Estimated by a model fitted to DFT

compound	symmetry	case	functional	result
HfZrO4	Pc	La on Hf's site next to interstitial Na, an ordered alloy	estimated HSE06	pair binding energy for (La<sub>Hf</sub>-Na<sub>i</sub>)<sup>×</sup> formed from La<sub>Hf</sub>′ + Na<sub>i</sub><sup>•</sup> (isolated defects minus complex) 0.26 eV
bixbyite indium(III) oxide	-	Be<sub>In</sub>-Sn<sub>In</sub> pair	estimated HSE06	pair binding energy for n-type limit, E<sub>F</sub> = E<sub>c</sub> (isolated defects minus complex) 0.43 eV
4H-silicon carbide	-	H<sub>C</sub>-Mg<sub>Si</sub> pair	ML-predicted HSE06	pair binding energy for n-type limit, E<sub>F</sub> = E<sub>c</sub> (isolated defects minus complex) -0.67 eV
diamond-cubic germanium	Fd-3m, cubic	K<sub>i</sub>-N<sub>i</sub> pair	surrogate HSE06	pair binding energy for (K<sub>i</sub>-N<sub>i</sub>)<sup>×</sup> formed from K<sub>i</sub><sup>•</sup> + N<sub>i</sub>′ (isolated defects minus complex) 0.95 eV
wurtzite aluminum nitride	-	Si<sub>N</sub>-O<sub>i</sub> pair	surrogate HSE06	pair binding energy for (Si<sub>N</sub>-O<sub>i</sub>)<sup>•••••</sup> formed from Si<sub>N</sub><sup>••••</sup> + O<sub>i</sub><sup>•</sup> (isolated defects minus complex) 3.5 eV
baddeleyite-type hafnia	-	W<sub>Hf</sub>-Li<sub>i</sub> pair	ML-estimated HSE06	pair binding energy for (W<sub>Hf</sub>-Li<sub>i</sub>)<sup>•</sup> formed from W<sub>Hf</sub><sup>×</sup> + Li<sub>i</sub><sup>•</sup> (isolated defects minus complex) 0.15 eV
rutile germania	-	Al<sub>Ge</sub>-S<sub>O</sub> pair	ML-HSE06	pair binding energy for neutral defects (isolated defects minus complex) 1.17 eV
zinc telluride	F-43m, cubic	F<sub>Te</sub>-Be<sub>i</sub> pair	ML-predicted HSE06	pair binding energy for (F<sub>Te</sub>-Be<sub>i</sub>)<sup>•</sup> formed from F<sub>Te</sub><sup>•</sup> + Be<sub>i</sub><sup>×</sup> (isolated defects minus complex) 1.3 eV
cubic gallium(III) arsenide	-	Li<sub>Ga</sub>-N<sub>i</sub> pair	ML-HSE06	pair binding energy for (Li<sub>Ga</sub>-N<sub>i</sub>)′ formed from Li<sub>Ga</sub>′′ + N<sub>i</sub><sup>•</sup> (isolated defects minus complex) 1.36 eV
2H-WSe2	P63/mmc	P on Se's site next to Si on Se's site	ML-predicted HSE06	pair binding energy for (P<sub>Se</sub>-Si<sub>Se</sub>)<sup>×</sup> formed from P<sub>Se</sub><sup>×</sup> + Si<sub>Se</sub><sup>×</sup> (isolated defects minus complex) 0.51 eV
ZB indium(III) phosphide	-	As<sub>In</sub>-Sc<sub>In</sub> pair	ML-predicted HSE06	pair binding energy for p-type limit, E<sub>F</sub> = E<sub>v</sub> (isolated defects minus complex) 0.04 eV
monoclinic gallium(III) oxide	-	Li<sub>Ga</sub>-Sr<sub>Ga</sub> pair	ML-HSE06	pair binding energy for (Li<sub>Ga</sub>-Sr<sub>Ga</sub>)′′ formed from Li<sub>Ga</sub>′ + Sr<sub>Ga</sub>′ (isolated defects minus complex) 0.27 eV
hexagonal lanthana	P-3m1, trigonal	Cl<sub>O</sub>-Si<sub>O</sub> pair	ML-HSE06	pair binding energy for (Cl<sub>O</sub>-Si<sub>O</sub>)′′ formed from Cl<sub>O</sub><sup>×</sup> + Si<sub>O</sub>′′ (isolated defects minus complex) 0.5 eV
monoclinic zirconium dioxide	-	Be<sub>Zr</sub>-Cl<sub>i</sub> pair	ML-predicted HSE06	pair binding energy for n-type limit, E<sub>F</sub> = E<sub>c</sub> (isolated defects minus complex) 0.66 eV
cubic zinc(II) selenide	-	Cu<sub>Zn</sub>-Cu<sub>Zn</sub> pair	ML-HSE06	pair binding energy for E<sub>F</sub> = E<sub>v</sub> + E<sub>g</sub>/2 (isolated defects minus complex) -0.32 eV
cubic boron arsenide	F-43m, cubic	Ag<sub>B</sub>-O<sub>As</sub> pair	ML-HSE06	pair binding energy for (Ag<sub>B</sub>-O<sub>As</sub>)′′ formed from Ag<sub>B</sub>′′ + O<sub>As</sub><sup>×</sup> (isolated defects minus complex) 1.93 eV
rutile titania	P4<sub>2</sub>/mnm, tetragonal	Na<sub>i</sub>-Ti<sub>i</sub> pair	ML-estimated HSE06	pair binding energy for neutral defects (isolated defects minus complex) 0.14 eV
wurtzite ZnO	P63mc	Cd on Zn's site next to Sr on Zn's site	estimated HSE06	pair binding energy for (Cd<sub>Zn</sub>-Sr<sub>Zn</sub>)<sup>×</sup> formed from Cd<sub>Zn</sub><sup>×</sup> + Sr<sub>Zn</sub><sup>×</sup> (isolated defects minus complex) -0.01 eV
diamond cubic Si	Fd-3m	Ag on Si's site next to Sn on Si's site	estimated HSE06	pair binding energy for (Ag<sub>Si</sub>-Sn<sub>Si</sub>)<sup>•</sup> formed from Ag<sub>Si</sub><sup>•</sup> + Sn<sub>Si</sub><sup>×</sup> (isolated defects minus complex) 0.34 eV
zirconium orthosilicate	I4<sub>1</sub>/amd, tetragonal	pair made of a Cd atom occupying a Si lattice site and a vanadium interstitial defect	ML-estimated HSE06	pair binding energy for neutral defects (isolated defects minus complex) 7.93 eV
θ-Al2O3	C2/m	interstitial Co next to interstitial O	estimated HSE06	pair binding energy for n-type limit, E<sub>F</sub> = E<sub>c</sub> (isolated defects minus complex) 0.34 eV
2H-tungsten disulphide	-	Li<sub>W</sub>-O<sub>S</sub> pair	surrogate HSE06	pair binding energy for (Li<sub>W</sub>-O<sub>S</sub>)′′ formed from Li<sub>W</sub>′′ + O<sub>S</sub><sup>×</sup> (isolated defects minus complex) 0.7 eV
rhombohedral LaAlO3	R-3c	P on La's site next to interstitial Co	ML-predicted HSE06	pair binding energy for (P<sub>La</sub>-Co<sub>i</sub>)′ formed from P<sub>La</sub>′′ + Co<sub>i</sub><sup>•</sup> (isolated defects minus complex) 2.31 eV
boron nitride	F-43m, cubic	C<sub>B</sub>-Mn<sub>B</sub> pair	ML-predicted HSE06	pair binding energy for neutral defects (isolated defects minus complex) 3.47 eV
β-silicon nitride	P6<sub>3</sub>/m, hexagonal	Ga<sub>N</sub>-S<sub>N</sub> pair	ML-estimated HSE06	pair binding energy for neutral defects (isolated defects minus complex) 1.72 eV
wurtzite gallium(III) nitride	P6<sub>3</sub>mc, hexagonal	Hf<sub>Ga</sub>-O<sub>i</sub> pair	ML-predicted HSE06	pair binding energy for (Hf<sub>Ga</sub>-O<sub>i</sub>)′ formed from Hf<sub>Ga</sub><sup>•</sup> + O<sub>i</sub>′′ (isolated defects minus complex) 1.67 eV
zincblende zinc sulphide	F-43m, cubic	C<sub>S</sub>-H<sub>i</sub> pair	ML-HSE06	pair binding energy for (C<sub>S</sub>-H<sub>i</sub>)<sup>×</sup> formed from C<sub>S</sub>′ + H<sub>i</sub><sup>•</sup> (isolated defects minus complex) 1.97 eV
α-SnO	P4/nmm	Na on Sn's site next to Zn on Sn's site	ML-predicted HSE06	pair binding energy for p-type limit, E<sub>F</sub> = E<sub>v</sub> (isolated defects minus complex) 0.16 eV
tetragonal STO	I4/mcm, tetragonal	Sn<sub>Ti</sub>-Ti<sub>O</sub> pair	ML-predicted HSE06	pair binding energy for (Sn<sub>Ti</sub>-Ti<sub>O</sub>)<sup>••••••</sup> formed from Sn<sub>Ti</sub><sup>×</sup> + Ti<sub>O</sub><sup>••••••</sup> (isolated defects minus complex) 0.23 eV
InGaZnO4	P2/m	Na on Zn's site next to interstitial O, an ordered alloy	ML-predicted HSE06	pair binding energy for (Na<sub>Zn</sub>-O<sub>i</sub>)′ formed from Na<sub>Zn</sub>′ + O<sub>i</sub><sup>×</sup> (isolated defects minus complex) 0.32 eV
cubic scandia	-	Mo<sub>Sc</sub>-Sc<sub>O</sub> pair	surrogate HSE06	pair binding energy for (Mo<sub>Sc</sub>-Sc<sub>O</sub>)<sup>••</sup> formed from Mo<sub>Sc</sub><sup>•</sup> + Sc<sub>O</sub><sup>•</sup> (isolated defects minus complex) 1.66 eV
diamond (carbon)	-	P<sub>C</sub>-Fe<sub>i</sub> pair	ML-predicted HSE06	pair binding energy for (P<sub>C</sub>-Fe<sub>i</sub>)′ formed from P<sub>C</sub><sup>×</sup> + Fe<sub>i</sub>′ (isolated defects minus complex) 2.44 eV